formula & symmetry & method & result \\
\hline
C$_8$H$_8$N$_4$S & P$\bar{1}$ & ML-DFT (r2SCAN) & electronic part of the relative permittivity (ε$_{el}$) 3.20 \\
PbHf$_7$O$_{15}$ & P2$_1$ & ML-hybrid DFT (HSE06) & electronic part of the relative permittivity (ε$_{el}$) 4.39 \\
BaSr$_2$In$_6$O$_{12}$ & R3 & ML-DFT (r2SCAN) & electronic part of the relative permittivity (ε$_{el}$) 4.21 \\
wurtz-stannite Li$_2$CdGeS$_4$ & - & ML-DFT (r2SCAN) & ε$_∞$ (r2SCAN) 4.55 \\